In place of calculations or measurements, all entries below give a machine-learned model's estimate of what the named method would yield. Some random noise has been added.

ML-predicted HSE06 | a complex of F-site P and Au at an interstitial site in fluorite CaF2 | binding energy (positive if they attract) (between neutral defects) | about 2.1 eV
The ML-predicted HSE06 data give the binding energy Eb for neutral pair from neutral constituents (positive if bound) for interstitial B next to interstitial H in wurtzite ZnO (P63mc) as about 1.5 eV.
The value we adopt for the ML-predicted HSE06 Eb (neutral pair from neutral constituents, positive = bound) of the Cl_{i}-Ba_{Ge} associate in rutile germanium oxide (P4_2/mnm) is about 3.08 eV.
Note that the ML-predicted HSE06 binding energy (positive if they attract) (between neutral defects) for a complex of a substitutional B impurity at the Zr site and Mn at an interstitial site in monoclinic ZrO₂ is 4.99 eV.
Method: ML-predicted HSE06; property: pairing energy (positive = bound) for neutral defects; structure: Br on O's site next to Li on Zr's site in HfZrO4 (Pc, an ordered alloy); value: 7.0 eV.
For the Cl_O-Mg_Ga associate in monoclinic Ga2O3, the pair binding energy (energy released on pairing) for neutral defects expected from ML-predicted HSE06 is 4.4 eV.
The ML-predicted HSE06 prediction for the E_bind (neutral defects, positive if bound) of N on Te's site next to interstitial Hf in ZnTe (F-43m) is 2.88 eV.
Going by ML-predicted HSE06, the binding energy (positive if they attract) (between neutral defects) for a pair made of a substitutional Ru impurity at the Sn site and interstitial Al (Ru_Sn–Al_i) in rutile tin dioxide (P4_2/mnm) should be 2.45 eV.
